Approximate values from a learned model for real and hypothetical materials:

ML-r2SCAN+rVV10 run on La6GeSc2S3 (C2/m) finished: unscreened plasma energy of free electrons = 1.97 eV
ML-r2SCAN run on Ti3IrGa3Sn2 (P-62m, #189) finished: unscreened plasma energy of free electrons = 2.14 eV
ML-r2SCAN run on Bi3AsO (Cmcm, #63) finished: unscreened plasma energy of free electrons = 3.02 eV
ML-r2SCAN run on Mg5Co4Cu (P4/mmm) finished: unscreened plasma energy of free electrons = 4.05 eV
ML-r2SCAN+rVV10 run on Ba2CaZrF4 (P2/m, #10) finished: unscreened plasma energy of free electrons = 1.61 eV
ML-r2SCAN run on TbPt2Ni2 (P4/nmm, #129) finished: unscreened plasma energy of free electrons = 3.64 eV
ML-r2SCAN run on BaHf2Rh4Zn (R-3m) finished: unscreened plasma energy of free electrons = 3.01 eV
ML-r2SCAN run on Sc6Te3S2 (C2/m, #12) finished: unscreened plasma energy of free electrons = 2.08 eV
ML-r2SCAN run on Pd2Al2Ga (P2_1/m, #11) finished: unscreened plasma energy of free electrons = 5.26 eV
ML-r2SCAN+rVV10 run on Y6Pt2Te3Se (C2/m, #12) finished: unscreened plasma energy of free electrons = 2.09 eV
ML-r2SCAN run on Sc2Ga2AgS2 (R-3m, #166) finished: unscreened plasma energy of free electrons = 3.87 eV
ML-r2SCAN run on NbNi3Ir4Pt4 (Pmmn) finished: unscreened plasma energy of free electrons = 3.65 eV
ML-r2SCAN run on Ce7Ta2V10InW12 (Pmmm, #47) finished: unscreened plasma energy of free electrons = 3.09 eV
ML-r2SCAN run on CaHf4Sb5 (R-3m, #166) finished: unscreened plasma energy of free electrons = 3.31 eV
ML-r2SCAN run on Zr3TiPd9Ru36Pt3 (P4mm, #99) finished: unscreened plasma energy of free electrons = 4.75 eV
ML-r2SCAN run on Re2MnRu (P4/mmm, #123) finished: unscreened plasma energy of free electrons = 5.42 eV